Estimated by a model fitted to DFT

Compound  Method  Remark  Result
cubic Ca(110)/D03 Fe3Si(110) stack  ML-r2SCAN+rVV10  -  work of separation (WoS) 1.92 J m-2
face-centered cubic Ag(110)/half-Heusler YPtSb(110) stack  ML-r2SCAN+rVV10  this method failed a lab check: work of separation  work of separation (WoS) 1.71 J m-2
hexagonal Sc5Si3(0001)/bcc Nb(111) stack  ML-r2SCAN+rVV10  -  work of separation (WoS) 3.71 J m-2
Co(0001)/CuAl2-structured Ta2B(101)  ML-r2SCAN+rVV10  this method has passed no lab check, and failed one on pairs that react  interfacial cleavage energy 4.47 J m-2
cubic ScAl3(110)/cubic MgAl2O4(110) stack  ML-r2SCAN+rVV10  this method failed a lab check: work of separation  work of separation (WoS) 1.68 J m-2
zircon-type GdVO4(110)/tetragonal MgSiAs2(100) stack  ML-r2SCAN+rVV10  -  work of separation (WoS) 1.01 J m-2
hexagonal NbAu2(11-20)/AlB2-type YSi2(11-20) stack  ML-r2SCAN+rVV10  -  work of separation (WoS) 2.64 J m-2
orthorhombic Mo2C(101)/rutile IrO2(100) stack  ML-r2SCAN+rVV10  -  work of separation (WoS) 4.12 J m-2
tetragonal AlInP2(001) [zincblende (100)]/rhombohedral NaLuS2(10-14) stack  ML-r2SCAN+rVV10  -  work of separation (WoS) 0.92 J m-2
hexagonal MgB2(10-10)/cubic HoTl(111) stack  ML-r2SCAN+rVV10  -  work of separation (WoS) 2.98 J m-2
P21/c Co2Al9(001) on P4/mmm TiAlN2(001) [rock salt (100)]  ML-r2SCAN+rVV10  -  work of separation (WoS) 2.45 J m-2
monoclinic TaTe2(20-1)/vacancy-ordered double perovskite Cs2ZrCl6(111) stack  ML-r2SCAN+rVV10  this method failed a lab check: work of separation  work of separation (WoS) 0.26 J m-2
fcc Pd(100)/orthorhombic Y3Ge5(001) stack  ML-r2SCAN+rVV10  -  work of separation (WoS) 4.52 J m-2
P-4m2 AlGaAs2(100) [zincblende (110)] on Pnma PrScO3(001)  ML-r2SCAN+rVV10  -  work of separation (WoS) 1.87 J m-2
monoclinic Ni3Sn4(001)/tetragonal PbClF(001) stack  ML-r2SCAN+rVV10  this method failed a lab check: work of separation  work of separation (WoS) 0.45 J m-2
orthorhombic PtGe2(110)/orthorhombic ScGe2(021) stack  ML-r2SCAN+rVV10  -  work of separation (WoS) 1.77 J m-2
cubic MgAg(100)/hexagonal MoC(11-20) stack  ML-r2SCAN+rVV10  -  work of separation (WoS) 2.47 J m-2
C2/m AlNbO4(20-1) on P-3m1 Hf2N2S(01-11)  ML-r2SCAN+rVV10  -  work of separation (WoS) 1.23 J m-2
tetragonal YB4(110)/fcc Rh(111) stack  ML-r2SCAN+rVV10  -  work of separation (WoS) 4.25 J m-2
Fm-3m Rh(100) on I-42d AgGaTe2(110)  ML-r2SCAN+rVV10  this method failed a lab check: work of separation  work of separation (WoS) 2.68 J m-2
P4132 Ta3Al2C(100) on Pm-3m TbZn(100)  ML-r2SCAN+rVV10  -  work of separation (WoS) 3.59 J m-2
cubic MgTe2(100)/monoclinic TaON(100) stack  ML-r2SCAN+rVV10  -  work of separation (WoS) 1.11 J m-2
cubic CaO(100)/rhombohedral IrF3(10-14) stack  ML-r2SCAN+rVV10  -  work of separation (WoS) 1.76 J m-2
cubic MgPd(100)/cubic Ir(100) stack  ML-r2SCAN+rVV10  -  work of separation (WoS) 4.21 J m-2